Estimates for ideal, clean interfaces

| Formula | Functional | Remark | Result |
|---|---|---|---|
| RuAl(110) on TaSi2(0001) (C40 structure) | surrogate r2SCAN+rVV10 | this method has passed no lab check, and failed one on pairs that react | work of interfacial separation per unit area 4.9 J/m^2 |
| I4/mcm Hf2Si(101) on P63/mmc MnTe(10-12) | surrogate r2SCAN+rVV10 | this method failed a lab check: work of separation | interface separation energy 1.8 J/m^2 |